Estimated by a model fitted to DFT

With estimated r2SCAN+rVV10, we obtain for P63/mmc TaS2(0001) on R-3m CuGaO2(11-20) (remark: this method failed a lab check: work of separation) a work of separation W_sep of 0.66 J m-2.
Calculations on TaAs(001) (I41md) on a MgGeAs2(110) (I-42d) substrate with estimated r2SCAN+rVV10 (remark: this method failed a lab check: work of separation) yield a work of separation W_sep of 2.69 J m-2.
With estimated r2SCAN+rVV10, we obtain for Cu2ZnSnS4(001) (I-4) on a K2Se3(010) (Cmc21) substrate a work of separation W_sep of 1.09 J m-2.
With estimated r2SCAN+rVV10, we obtain for Ru(0001) (P63/mmc) on a RbI(100) (Fm-3m) substrate (remark: this method failed a lab check: work of separation) a work of separation W_sep of 0.6 J m-2.
With estimated r2SCAN+rVV10, we obtain for Nb2C(011) (Pnma) on a Co2FeAl(110) (Fm-3m) substrate a work of separation W_sep of 2.9 J m-2.
With estimated r2SCAN+rVV10, we obtain for Y5Ge3(10-10) (P63/mcm) on an AuI(001) (P42/ncm) substrate (remark: this method failed a lab check: work of separation) a work of separation W_sep of 1.83 J m-2.
With estimated r2SCAN+rVV10, we obtain for BaNbO3(110) (Pm-3m) on a RbLuO2(0001) (R-3m) substrate (remark: this method failed a lab check: work of separation) a work of separation W_sep of 0.33 J m-2.
With estimated r2SCAN+rVV10, we obtain for SrMg2Sb2(10-11) (P-3m1) on a Si2N2O(010) (Cmc21) substrate a work of separation W_sep of 1.67 J m-2.
With estimated r2SCAN+rVV10, we obtain for P6/mmm YB2(10-11) on Cmcm BaPd(010) a work of separation W_sep of 1.06 J m-2.
Calculations on MoB2(10-14) (R-3m) on a Ca(100) (Fm-3m) substrate with estimated r2SCAN+rVV10 yield a work of separation W_sep of 2.31 J m-2.
With estimated r2SCAN+rVV10, we obtain for Fm-3m InTe(111) on R-3m As(0001) a work of separation W_sep of 0.41 J m-2.
Calculations on IrGe(001) (Pnma) on a LaZn(110) (Pm-3m) substrate with estimated r2SCAN+rVV10 yield a work of separation W_sep of 2.89 J m-2.
Calculations on HfN(100) (Fm-3m) on an Er(0001) (P63/mmc) substrate with estimated r2SCAN+rVV10 yield a work of separation W_sep of 2.47 J m-2.
Calculations on P42/mnm NiF2(100) on P21/m TiS3(001) with estimated r2SCAN+rVV10 yield a work of separation W_sep of 0.26 J m-2.
With estimated r2SCAN+rVV10, we obtain for Ir3Ge7(110) (Im-3m) on a TmNiSb(110) (F-43m) substrate (remark: this method failed a lab check: work of separation) a work of separation W_sep of 2.42 J m-2.
Calculations on Pd(110) (Fm-3m) on a RuO2(100) (P42/mnm) substrate with estimated r2SCAN+rVV10 yield a work of separation W_sep of 1.99 J m-2.